Surrogate-model predictions

formula, method, remark, result
P6/mmm ZrB2(10-11) on R-3m PtCoO2(11-20), estimated r²SCAN+rVV10, -, interface separation energy 3.3 J/m²
PuBr3-type dysprosium chloride (021) grown on monoclinic PbTi3O7(001), estimated r²SCAN+rVV10, -, interface separation energy 0.3 J/m²
Pnma Pt2Ge3(100) on I4/mmm Pt2Si(101), estimated r²SCAN+rVV10, -, interface separation energy 2.6 J/m²
CsCl-type NdZn(111) grown on cubic potassium chloride (100), estimated r²SCAN+rVV10, this method failed a lab check: work of separation, interface separation energy 0.5 J/m²
cubic calcium selenide (100) grown on tetragonal PZT 50/50 (110) [perovskite (100)], estimated r²SCAN+rVV10, -, interface separation energy 1.5 J/m²
Tl(0001) on La2SiO5(100) (X1 oxyorthosilicate structure), estimated r²SCAN+rVV10, this method failed a lab check: a work of adhesion's change between two substrates, work of interfacial separation per unit area 0.6 J/m²
Pm-3m LaPd3(110) on P21/m Pt6Si5(001), estimated r²SCAN+rVV10, -, interface separation energy 3.4 J/m²
tetragonal Pd4Se(110) grown on trigonal SrMg2Bi2(10-11), estimated r²SCAN+rVV10, this method failed a lab check: work of separation, interface separation energy 2.1 J/m²
tetragonal Hf3Ge(100) grown on cubic zinc sulfide (110), estimated r²SCAN+rVV10, this method failed a lab check: work of separation, interface separation energy 2.3 J/m²
hexagonal neodymium(0001) grown on hexagonal YCu5(0001), estimated r²SCAN+rVV10, -, interface separation energy 2.6 J/m²
hexagonal cadmium selenide (11-20) grown on cubic Ca3BiN(110), estimated r²SCAN+rVV10, -, interface separation energy 0.7 J/m²
cubic TbHg(110) grown on tetragonal Nb3Si2(100), estimated r²SCAN+rVV10, -, interface separation energy 2.8 J/m²
hexagonal silver cobalt oxide (10-10) grown on P-AuBr(001), estimated r²SCAN+rVV10, -, interface separation energy 0.3 J/m²
P4/nmm ZrS(001) on F-43m CuCl(110), estimated r²SCAN+rVV10, this method failed a lab check: work of separation, interface separation energy 0.5 J/m²
scandium(0001)/B-terminated aluminium diboride-structured titanium diboride (0001) interface, estimated r²SCAN+rVV10, "this method has passed no lab check, and failed one on pairs that react", work of interfacial separation per unit area 6.1 J/m²
hexagonal holmium(0001) grown on hexagonal titanium(10-10), estimated r²SCAN+rVV10, -, interface separation energy 3.2 J/m²